Approximate values: calculated results with some random noise added.

Going by approximate HSE06 + SOC, the bulk-to-site segregation energy for S for Si in plane 4 (site 1, with 1 Ge and 3 Si as neighbours) at a contact of amorphous Ti0.33(Si,Ge)0.67 on Si0.5Ge0.5, sample 4 should be about -0.46 eV.
What does approximate r2SCAN (VASP, relaxed) give for the bulk-to-site segregation energy of S-doped a-Ti$_{0.50}$Si$_{0.50}$/Si contact sample 26 (dopant on Si site 3, layer 1, coordination: 4 Ti + 3 Si)? about -2.83 eV.
Estimated bulk-to-site segregation energy for the Se-for-Ge substitution on the amorphous side of the Ti$_{0.50}$(Si,Ge)0.50/Si$_{0.5}$Ge$_{0.5}$ junction (sample 22, site 1, local environment: 4 Ti, 2 Ge, 1 Si) (approximate HSE06 + SOC): -2.8 eV.
The bulk-to-site segregation energy that approximate r2SCAN (Ansatz, on VASP's structure) assigns to wide sample 6 of the contact of amorphous Ti$_{0.50}$(Si,Ge)0.50 on Si$_{0.5}$Ge$_{0.5}$ with Ge replaced by B at plane 2, site 6 (3 Ge and 1 Si neighbours) is about -0.01 eV.
We consider S for Si in plane 5 (site 8, with 4 Si as neighbours) at a contact of amorphous Ti0.50Si0.50 on Si, wide sample 1, for which the approximate HSE06 + SOC bulk-to-site segregation energy is -0.20 eV.
Based on approximate HSE06 + SOC, the bulk-to-site segregation energy for wide sample 7 of the contact of amorphous Ti$_{0.50}$(Si,Ge)0.50 on Si$_{0.5}$Ge$_{0.5}$ with Ge replaced by Ga at plane 4, site 7 (3 Ge and 1 Si neighbours) is estimated at about -0.3 eV.
In approximate r2SCAN (VASP, relaxed), the bulk-to-site segregation energy associated with In-doped a-Ti$_{0.50}$Si$_{0.50}$/Si contact sample 4 (dopant on Si site 4, layer 2, coordination: 1 Ti + 4 Si) is about -0.94 eV.
For a system consisting of Sb for Ge in plane 1 (site 3, with 3 Ti, 1 Ge and 2 Si as neighbours) at a contact of amorphous Ti0.62(Si,Ge)0.38 on Si0.5Ge0.5, sample 3, the approximate HSE06 + SOC bulk-to-site segregation energy is about -1.05 eV.
Question: For the As-for-Si substitution at plane 2, site 1 (4-fold coordinated by Si) in a-Ti$_{0.50}$Si$_{0.50}$-on-Si contact sample 14, what is the bulk-to-site segregation energy in approximate HSE06 + SOC? Answer: about -0.7 eV.
Estimated bulk-to-site segregation energy for Sn-doped a-Ti$_{0.50}$Si$_{0.50}$/Si contact sample 7 (dopant on Si site 3, layer 1, coordination: 4 Ti + 2 Si) (approximate HSE06 + SOC): 0.2 eV.
The approximate r2SCAN (VASP, unrelaxed, k points: 3) functional places the bulk-to-site segregation energy for S_Si at the a-Ti$_{0.50}$Si$_{0.50}$/Si contact (plane 4, site 8, 4 Si neighbours, wide sample 7) at -0.6 eV.
Question: For the Sb-for-Si substitution at plane 3, site 3 (4-fold coordinated by Si) in a-Ni$_{0.50}$Si$_{0.50}$-on-Si contact sample 4, what is the bulk-to-site segregation energy in approximate r2SCAN (VASP, unrelaxed)? Answer: -0.78 eV.
[approximate r2SCAN (Ansatz, unrelaxed, k points: 4)] The bulk-to-site segregation energy for the Ga-for-Si substitution at plane 4, site 2 (4-fold coordinated by Si) in a-Co$_{0.50}$Si$_{0.50}$-on-Si contact sample 2 is -0.46 eV.
